Learned estimates of DFT results for materials that may not exist.

formula, symmetry, system, method, remark, result
film of V3Ir on 4H-SiC (0001), -, -, ML-r2SCAN with HSE06 band edges, this method failed a lab check, electron barrier 1.1 eV
Rb2PbNiF6, "Fm-3m, cubic", -, ML-HSE06, -, estimated band gap 5.5 eV
Sr3P2O2S6, "P-3m1, trigonal", "neutral vacancy on the S sublattice, in the sulfur-rich limit", ML-r2SCAN, -, formation energy 1.4 eV
orthorhombic Y3TaO7 (110) on a cubic SrO (100) substrate, -, -, ML-r2SCAN+rVV10, this method failed a lab check, work of separation 1.1 J/m²
Ag2InAlSe4, "P-1, triclinic", -, ML-r2SCAN, -, electronic permittivity by r2SCAN 6.8
"film of crystalline AgCu on a-HfO2, with 4.5 O/nm² at the interface", -, -, ML-r2SCAN, a learned potential made the glass, unrelaxed work of separation 2.8 J/m²
Al4V2O11, P-1, "neutral O vacancy, O-rich", ML-r2SCAN, -, formation energy 3.8 eV
Sm6TeS12, "R-3, rhombohedral", -, ML-HSE06, 4f levels left out, estimated band gap 1.3 eV
(La2O3)0.299(PbO)0.299(GeO2)0.208(ZrO2)0.195 glass, -, -, ML-r2SCAN+rVV10, a learned potential made the glass, density 6.4 g/cm³
Sc0.5Si0.5O0.95N0.53 glass, -, -, ML-HSE06, a learned potential made the glass, estimated gap with tail states 4.1 eV
Ir(001) on Y2O3(110) (bixbyite structure), -, -, ML-r2SCAN+rVV10 with HSE06 band edges, -, electron barrier 2.7 eV
amorphous Al62Hf28Ge10 oxide, -, -, ML-r2SCAN+rVV10, a learned potential made the glass, density 5.5 g/cm³